# Approximate values from a learned model for known or invented materials (not calculations)

compound  theory  hole barrier from InF3 into Ge4As2Te7 [eV]
InF3(01-12)/Ge4As2Te7(0001) heterojunction  ML-r²SCAN+rVV10 with HSE06 band edges  -6.0